Machine-learning estimates for known or invented materials (not first-principles results)

ML-r²SCAN run on Sb2 Sn1 U2 (space group P4/mbm, No. 127) finished: spin polarisation of current = -52 %
ML-r2SCAN+U run on Co4 Ga1 La2 O15 Sr3 (space group P1, No. 1) finished: spin polarisation of current = 99 %
ML-r²SCAN run on Mn3V9Cu14Ge2Se32 (space group Imm2) finished: spin polarisation of current = 84 %
ML-r²SCAN run on intermetallic Ta₁₂FeIn₃ (space group Pmmm, No. 47) finished: spin polarisation of current = 0 %
ML-r²SCAN run on Mn3 Mo2 Te1 (space group P4/mmm, No. 123) finished: spin polarisation of current = 11 %
ML-r²SCAN run on intermetallic CaY₃Ni₁₄ (space group R3m, No. 160) finished: spin polarisation of current = 15 %
ML-r²SCAN run on intermetallic Ba₈Co₂Au₃ (space group C2/m, No. 12) finished: spin polarisation of current = 9 %
ML-r²SCAN run on intermetallic Ca₁₀Y₃Be₂Ir₂ (space group P2₁/m, No. 11) finished: spin polarisation of current = -6 %